Surrogate-model predictions

monoclinic HfO₂, V_Hf-Ba_Hf associate / estimated HSE06 (remark: shallow levels aren't counted) / ε(2−/4−) − E_v: 2.4 eV
baddeleyite (ZrO₂), Naᵢ-V_O associate / surrogate HSE06 (remark: shallow levels aren't counted) / ε(+/0) − E_v: 4.6 eV
alpha-quartz SiO₂ (P3₂21), Hᵢ-Lu_Si associate / surrogate HSE06 (remark: shallow levels aren't counted) / ε(+/0) − E_v: 0.94 eV
4H-SiC (P6₃mc), complex of a vanadium-for-Si substitution and a Te-for-Si substitution / ML-predicted HSE06 (remark: shallow levels aren't counted) / ε(+/0) − E_v: 2.55 eV
2H-WS₂, Cd_W-Al_W associate / ML-predicted HSE06 (remark: shallow levels aren't counted) / ε(0/−) − E_v: 0.02 eV
HfZrO4 (Pc), Cd on Zr's site next to interstitial Cr, an ordered alloy / surrogate HSE06 (remark: shallow levels aren't counted) / ε(−/2−) − E_v: 4.19 eV
diamond cubic Si, Cuᵢ-Ag_Si associate / ML-HSE06 (remark: shallow levels aren't counted) / ε(0/−) − E_v: 0.75 eV
wurtzite AlN (P6₃mc), V_Al-In_Al associate / surrogate HSE06 (remark: shallow levels aren't counted) / ε(0/−) − E_v: 1.93 eV